Crystal, Space group, Functional, Plasma energy ħω_p [eV]
cubic CuAgNiGa, No. 216, ML-r2SCAN, 7.68
Y2SmAl3, P4/mmm, ML-r2SCAN, 3.37
La8CuIn2, C2/m, ML-r2SCAN, 2.18
trigonal Fe7Sn7As8P, No. 164, ML-r²SCAN+rVV10, 2.16
Ba2YGa3Sb4, P-4m2, ML-r²SCAN+rVV10, 4.13
tetragonal Mg6NbGaSn2Sb, No. 123, ML-r2SCAN, 4.23
BaAuZnGa2, I-4m2, ML-r2SCAN, 5.01
Ti4MoNi3, Pmma, ML-r2SCAN, 3.00
Ba3LaNi20, C2/m, ML-r2SCAN, 2.47
CaZr3ZnSi5Ir3, P3m1, ML-r2SCAN, 3.14
Ta2AuAl, P42mc, ML-r2SCAN, 4.72
rhombohedral InLa6Al8, No. 148, ML-r2SCAN, 2.24
cubic La2NiCuP, No. 225, ML-r2SCAN, 3.29
HfNbCu, P4/nmm, ML-r2SCAN, 5.11
rhombohedral Ga3Co3Si2Pt14, No. 166, ML-r2SCAN, 3.38
YbTa6Fe11Si5, R3m, ML-r2SCAN, 1.32
monoclinic Mg4AlV5Ga, No. 10, ML-r2SCAN, 2.47
hexagonal Mg2IrAl, No. 194, ML-r2SCAN, 5.30
rhombohedral NiMnTeS4, No. 166, ML-r2SCAN, 2.42
rhombohedral LaNiCu2Al4, No. 166, ML-r2SCAN, 4.72
monoclinic Ti3TaCo8, No. 6, ML-r2SCAN, 2.20
cubic Hf3ZrHS8, No. 221, ML-r2SCAN, 2.06
orthorhombic La6B7PdRuN7, No. 63, ML-r2SCAN, 2.40
Hf3ScGeP2, P4mm, ML-r2SCAN, 3.54